ML estimates for real and hypothetical materials (not first-principles results)

At the ML-r²SCAN+rVV10 with HSE06 band edges level, a Co(10-10) contact to Sb2Te3 monolayer (remark: this method failed a lab check) shows an electron barrier of -0.26 eV.
At the ML-r²SCAN+rVV10 with HSE06 band edges level, a Zr(0001) contact to Bi2Se3 monolayer (remark: this method failed a lab check) shows an electron barrier of -0.47 eV.
At the ML-r²SCAN+rVV10 with HSE06 band edges level, a ZrTe2 contact to WSi2N4 monolayer (remark: this method failed a lab check) shows an electron barrier of 2.01 eV.
At the ML-r²SCAN+rVV10 with HSE06 band edges level, a Ni(100) contact to SnS monolayer (remark: this method failed a lab check) shows an electron barrier of 0.69 eV.
According to ML-r²SCAN+rVV10 with HSE06 band edges, a Pb(110) contact to α-In2Se3 monolayer (tetrahedral In down) (remark: this method failed a lab check) has an electron barrier of 0.15 eV.
At the ML-r²SCAN+rVV10 with HSE06 band edges level, an AuAl2(111) contact to MoTe2 monolayer (remark: this method failed a lab check) shows an electron barrier of 0.54 eV.
At the ML-r²SCAN+rVV10 with HSE06 band edges level, monolayer BiOBr on As(0001) (remark: this method failed a lab check) shows an electron barrier of -0.14 eV.
According to ML-r²SCAN+rVV10 with HSE06 band edges, a Cu(111) contact to WS2 monolayer (remark: this method failed a lab check) has an electron barrier of 0.56 eV.
According to ML-r²SCAN+rVV10 with HSE06 band edges, a Pb(110) contact to MoSSe monolayer (Se side down) (remark: this method failed a lab check) has an electron barrier of 0.55 eV.
At the ML-r²SCAN+rVV10 with HSE06 band edges level, a TaSe2 contact to TiS3 monolayer (remark: this method failed a lab check) shows an electron barrier of 0.79 eV.
According to ML-r²SCAN+rVV10 with HSE06 band edges, a TiN(110) contact to SnS2 monolayer (remark: this method failed a lab check) has an electron barrier of 0.42 eV.
According to ML-r²SCAN+rVV10 with HSE06 band edges, monolayer MoTe2 on Au(110) (remark: this method failed a lab check) has an electron barrier of 0.54 eV.
At the ML-r²SCAN+rVV10 with HSE06 band edges level, a Rh(111) contact to ZrS2 monolayer (remark: this method failed a lab check) shows an electron barrier of 0.64 eV.
At the ML-r²SCAN+rVV10 with HSE06 band edges level, a Mg(0001) contact to h-BN monolayer (remark: this method failed a lab check) shows an electron barrier of 2.53 eV.
At the ML-r²SCAN+rVV10 with HSE06 band edges level, an Au(100) contact to SnSe2 monolayer (remark: this method failed a lab check) shows an electron barrier of 0.03 eV.
At the ML-r²SCAN+rVV10 with HSE06 band edges level, monolayer MoSi2N4 on Tl(10-10) (remark: this method failed a lab check) shows an electron barrier of 0.08 eV.
According to ML-r²SCAN+rVV10 with HSE06 band edges, an Ir(110) contact to BiOCl monolayer (remark: this method failed a lab check) has an electron barrier of -0.23 eV.
At the ML-r²SCAN+rVV10 with HSE06 band edges level, a HfN(100) contact to PtTe2 monolayer (remark: this method failed a lab check) shows an electron barrier of 0.69 eV.
According to ML-r²SCAN+rVV10 with HSE06 band edges, a NbC(100) contact to TiS3 monolayer (remark: this method failed a lab check) has an electron barrier of 0.11 eV.
According to ML-r²SCAN+rVV10 with HSE06 band edges, a Cu3Au(111) contact to WSSe monolayer (S side down) (remark: this method failed a lab check) has an electron barrier of 0.47 eV.
At the ML-r²SCAN+rVV10 with HSE06 band edges level, monolayer BiOCl on TaC(100) (remark: this method failed a lab check) shows an electron barrier of -0.49 eV.
According to ML-r²SCAN+rVV10 with HSE06 band edges, an Al(100) contact to PtSe2 monolayer (remark: this method failed a lab check) has an electron barrier of 0.94 eV.
According to ML-r²SCAN+rVV10 with HSE06 band edges, an AuAl2(111) contact to ZrSe3 monolayer (remark: this method failed a lab check) has an electron barrier of 0.28 eV.
According to ML-r²SCAN+rVV10 with HSE06 band edges, an Al(110) contact to MoTe2 monolayer (remark: this method failed a lab check) has an electron barrier of 0.45 eV.
According to ML-r²SCAN+rVV10 with HSE06 band edges, a HfN(100) contact to PbI2 monolayer (remark: this method failed a lab check) has an electron barrier of 0.51 eV.
According to ML-r²SCAN+rVV10 with HSE06 band edges, a ZrC(100) contact to MoSi2N4 monolayer (remark: this method failed a lab check) has an electron barrier of 0.18 eV.
At the ML-r²SCAN+rVV10 with HSE06 band edges level, a HfN(100) contact to ZrS3 monolayer (remark: this method failed a lab check) shows an electron barrier of 0.14 eV.
At the ML-r²SCAN+rVV10 with HSE06 band edges level, a Pd(100) contact to SnS2 monolayer (remark: this method failed a lab check) shows an electron barrier of 0.39 eV.
According to ML-r²SCAN+rVV10 with HSE06 band edges, a Cd(10-10) contact to PtTe2 monolayer (remark: this method failed a lab check) has an electron barrier of 0.66 eV.
According to ML-r²SCAN+rVV10 with HSE06 band edges, a Rh(111) contact to Bi2Te3 monolayer (remark: this method failed a lab check) has an electron barrier of -0.59 eV.
At the ML-r²SCAN+rVV10 with HSE06 band edges level, an Au(100) contact to Bi2Se3 monolayer (remark: this method failed a lab check) shows an electron barrier of -0.71 eV.
According to ML-r²SCAN+rVV10 with HSE06 band edges, a Pt(100) contact to PdSe2 monolayer (remark: this method failed a lab check) has an electron barrier of 0.96 eV.